Compound & Space group & Theory & Directionally averaged tensile surface stress [N/m] \\
\hline
SrPdAu$_{2}$(110) surface & Cmcm & ML-r²SCAN & 0.90 \\
Sc$_{14}$In$_{2}$Ni$_{4}$SeS$_{7}$(201) surface & Amm2 & ML-r²SCAN & 1.05 \\